Rough figures, taken from calculations and perturbed at random

wurtzite AlN, complex of an empty Al lattice site and S occupying one N site at nearest-neighbour separation by approximate HSE06 (remark: S_N–v_Al can rearrange into a lower defect; v_Al can rearrange into a lower defect) → pair binding energy at total charge -2 3.61 eV
β-Si3N4 (space group P63/m), nearest-neighbor pair of a H_i interstitial and a C_N substitution by approximate HSE06 → energy lowering upon pairing, C_N(-1) + H_i(+1) → C_N–H_i(0) 1.89 eV
bixbyite Y2O3, complex of the N-on-O substitution and the F-on-O substitution at nearest-neighbour separation by approximate HSE06 (remark: F_O–N_O(+5) may not be converged) → binding energy (positive if they attract) (F_O(+1) + N_O(+4) → F_O–N_O(+5)) -0.69 eV
rutile GeO2, nitrogen at an oxygen site paired with a missing oxygen atom by approximate HSE06 → binding energy (positive if they attract) (N_O(-1) + v_O(+2) → N_O–v_O(+1)) 1.81 eV
cubic BAs, Be_B substitution beside arsenic replacing a boron atom by approximate HSE06 → binding energy (positive if they attract) (between neutral defects) 1.72 eV
monoclinic ZrO2 (space group P21/c), Ca_Zr substitution paired with yttrium on the zirconium site by approximate HSE06 (remark: the host may rearrange around Ca_Zr–Y_Zr(0); the host may rearrange around Ca_Zr(0); the host may rearrange around Y_Zr(+1)) → binding energy with the Fermi level at the host's own trapped hole's level 0.92 eV
HfZrO4 (space group Pc), one Sr atom in place of a host Hf atom in the first coordination shell of a single C atom replacing O, an ordered alloy by approximate HSE06 (remark: C_O–Sr_Hf(+4) may not be converged; the host may rearrange around C_O(+6); C_O(+6) may not be converged) → fixed-charge binding energy for C_O(+6) + Sr_Hf(-2) → C_O–Sr_Hf(+4) 2.52 eV
B3 AlAs, C on As's site next to O on As's site by approximate HSE06 → pair binding energy (C_As(-1) + O_As(-1) → C_As–O_As(-2)) -0.16 eV
4H-SiC, C interstitial beside substitutional B on the C sublattice by approximate HSE06 (remark: B_C–C_i(+1) has rearranged away from the named sites) → binding energy (attraction positive) for B_C(-1) + C_i(+2) → B_C–C_i(+1) 3.94 eV
diamond, empty C lattice site immediately neighbouring O on the C sublattice by approximate HSE06 → binding energy of the neutral pair 5.24 eV
zircon-type HfSiO4, one P atom in place of a host Si atom and the Ti_Hf substitutional defect side by side by approximate HSE06 → binding energy (positive if they attract) (between neutral defects) 3.26 eV
zinc-blende SiGe, vacancy of Ge next to interstitial F, an ordered alloy by approximate HSE06 (remark: v_Ge–F_i can rearrange into a lower defect; v_Ge(-1) can rearrange into a lower defect; F_i can rearrange into a lower defect) → energy lowering upon pairing, v_Ge(-1) + F_i(-1) → v_Ge–F_i(-2) 2.21 eV
bulk hexagonal BN, N replacing a B atom next to Si replacing a B atom by approximate HSE06 → binding energy of the +2 complex -0.82 eV
alpha-quartz SiO2, single N atom replacing O adjacent to one C atom in place of a host Si atom by approximate HSE06 → binding energy in the neutral charge state 1.09 eV
wurtzite GaN, B on Ga's site next to Si on Ga's site by approximate HSE06 → Fermi-level-dependent binding energy at the conduction band's bottom -0.36 eV
crystalline InGaZnO4, with Ga and Zn ordered in rows, complex of substitutional Sn on the In sublattice and an O interstitial by approximate HSE06 → binding energy (positive if they attract) (Fermi level at the valence band's top) -0.46 eV
bixbyite In2O3, complex of a Hf_In substitution and nitrogen replacing an oxygen atom by approximate HSE06 → stabilization energy of the pair in Hf_In(+1) + N_O(-1) → Hf_In–N_O(0) 0.39 eV
α-Al2O3, C_O-Cu_i complex by approximate HSE06 (remark: the host may rearrange around C_O–Cu_i(+3); a level of C_O–Cu_i may be missing) → complex binding energy, C_O(+2) + Cu_i(+1) → C_O–Cu_i(+3) 0.97 eV
2H-WSe2, vacant W site next to the W vacancy by approximate HSE06 → fixed-charge binding energy for v_W(0) + v_W(0) → v_W–v_W(0) 2.54 eV
zincite (ZnO), nearest-neighbor pair of a H_i interstitial and a N atom occupying an O site by approximate HSE06 (remark: N_O–H_i(+4) may not be converged; the host may rearrange around N_O(+3)) → binding energy when E_F lies at the valence band's top -0.86 eV
monoclinic HfO2 (space group P21/c), Ba on Hf's site next to Lu on Hf's site by approximate HSE06 → reaction energy gain for Ba_Hf(-2) + Lu_Hf(-1) → Ba_Hf–Lu_Hf(-3) 0.09 eV
Si-I, Au on Si's site next to In on Si's site by approximate HSE06 → binding energy for all-neutral constituents 1.22 eV
zinc-blende GaAs, first-neighbour pair formed by Si at a site normally held by Ga and the Mg_Ga substitutional defect by approximate HSE06 → binding energy of the neutral pair 2 eV
bixbyite Sc2O3, Si_Sc substitution next to substitutional Si on the Sc sublattice by approximate HSE06 → binding energy, neutral complex from neutral partners 1.03 eV
zinc-blende InP, complex of substitutional Cd on the In site and one S atom in place of a host P atom at nearest-neighbour separation by approximate HSE06 → charge-conserving binding energy for Cd_In(-1) + S_P(+1) → Cd_In–S_P(0) 0.29 eV
rutile (TiO2), single F atom replacing O in the first coordination shell of a single Mg atom replacing Ti by approximate HSE06 (remark: sensitive to the host's soft mode) → binding energy associated with F_O(+1) + Mg_Ti(-2) → F_O–Mg_Ti(-1) 0.08 eV
β-Ga2O3, tin on the gallium site next to zinc at a gallium site by approximate HSE06 → fixed-charge binding energy for Sn_Ga(+1) + Zn_Ga(+1) → Sn_Ga–Zn_Ga(+2) -0.81 eV
zinc-blende CdTe, single Na atom replacing Cd paired with substitutional In on the Cd site at nearest-neighbour distance by approximate HSE06 → reaction energy gain for In_Cd(+1) + Na_Cd(-1) → In_Cd–Na_Cd(0) 0.59 eV
fluorite CaF2, first-neighbour pair formed by a vacancy on the F sublattice and a single H interstitial by approximate HSE06 → pair binding energy (v_F(+1) + H_i(+1) → v_F–H_i(+2)) -0.22 eV
tetragonal SnO, N on O's site next to Y on Sn's site by approximate HSE06 (remark: N_O–Y_Sn(0) has rearranged away from the named sites) → energy lowering upon pairing, N_O(-1) + Y_Sn(+1) → N_O–Y_Sn(0) -0.46 eV
zircon, ZrSiO4, fluorine atom occupying an oxygen site paired with yttrium in place of one zirconium atom by approximate HSE06 → charge-conserving binding energy for F_O(+1) + Y_Zr(0) → F_O–Y_Zr(+1) 0.37 eV
Ge-I, 1NN complex of the S-on-Ge substitution with the B-on-Ge substitution by approximate HSE06 → binding energy of the pair in charge state 0 0.46 eV